Surrogate-model predictions

When a pair made of an In atom occupying a Hf lattice site and a Be interstitial defect in monoclinic HfO2 [P21/c] is calculated with estimated HSE, the pair binding energy ((In_Hf-Be_i) (q = +2) formed from In_Hf (q = 0) + Be_i (q = +2), positive means attraction) is 0.34 eV. When a pair made of an As atom occupying a Hf lattice site and a C atom occupying a Hf lattice site in HfZrO4 [Pc] (atomically ordered alloy) is calculated with ML-estimated HSE (remark: shallow levels aren't counted), the trap level E_t − E_v (3+/4+) is 0.41 eV. When diffusion of the Si_Ga-V_Ga complex in zincblende GaSb (q = -1) is calculated with estimated HSE, the migration barrier is 1.82 eV. When a pair made of a S atom occupying a Si lattice site and an O interstitial defect in 4H-SiC is calculated with surrogate HSE (remark: shallow levels aren't counted), the trap level E_t − E_v (0/2+) is 1.19 eV. When a pair made of a P atom occupying a Zn lattice site and a Si atom occupying a Zn lattice site in wurtzite ZnO is calculated with ML-predicted HSE, the pair binding energy (neutral pair from neutral constituents, positive means attraction) is -0.79 eV. When a pair made of a Sc atom occupying a Si lattice site and Si on the O site in alpha-quartz SiO2 [P3221] is calculated with ML-estimated HSE, the pair binding energy (Fermi energy at the valence band edge, positive means attraction) is 7.02 eV. We ran estimated HSE on a pair made of an Y atom occupying a Ga lattice site and a Fe interstitial defect in zincblende GaAs [F-43m] and found that its pair binding energy ((Y_Ga-Fe_i) (q = 0) formed from Y_Ga (q = 0) + Fe_i (q = 0), positive means attraction) is 0.17 eV. When a pair made of a F atom occupying an O lattice site and a Mn interstitial defect in rutile TiO2 [P42/mnm] is calculated with ML-HSE (remark: shallow levels aren't counted), the trap level E_t − E_v (0/+) is 3.03 eV. We ran ML-predicted HSE on Sn on Zr's site next to Ti on Zr's site in monoclinic ZrO2 [P21/c] and found that its pair binding energy ((Sn_Zr-Ti_Zr) (q = -3) formed from Sn_Zr (q = -2) + Ti_Zr (q = -1), positive means attraction) is -0.14 eV. When Pd migration by the interstitial mechanism in ZrSiO4 [I41/amd] (zircon-type, charge 0) is calculated with surrogate r²SCAN, the migration barrier is 0.12 eV. When a pair made of a Sr atom occupying a B lattice site and a Cu interstitial defect in BN [F-43m] is calculated with ML-predicted HSE, the pair binding energy ((Sr_B-Cu_i) (q = +1) formed from Sr_B (q = 0) + Cu_i (q = +1), positive means attraction) is 1.99 eV. We ran ML-HSE on a pair made of a C atom occupying a N lattice site and a Ca atom occupying a Si lattice site in β-Si3N4 and found that its pair binding energy ((C_N-Ca_Si) (q = -1) formed from C_N (q = 0) + Ca_Si (q = -1), positive means attraction) is 1.2 eV.